# Properties predicted by machine learning for known or invented materials

We ran ML-r²SCAN+U+rVV10 on LiPbCrF₆ in P3̄1c and found that its mh* is 4.2 m₀.
We ran ML-r²SCAN+rVV10 on Sn₂IBrClO in P1̄ and found that its mh* is 1.07 m₀.
When N₂₂H₂₂Br₂S₂ in R3m is calculated with ML-r²SCAN+rVV10, the mh* is 13.0 m₀.
When NaSi in I4₁/acd is calculated with ML-r²SCAN, the mh* is 0.86 m₀.
We ran ML-r²SCAN on C₆H₈N₂S₄ in P2₁/c and found that its mh* is 4.9 m₀.
We ran ML-r²SCAN+rVV10 on Y₅Mn₄ZnInTe₁₃ in C2 and found that its mh* is 0.87 m₀.
When CsPu₂MnCl₈ in C2/m is calculated with ML-r²SCAN+U+rVV10, the mh* is 28.6 m₀.
When Ni4P6ON12 in I-43m is calculated with ML-r²SCAN, the mh* is 5.1 m₀.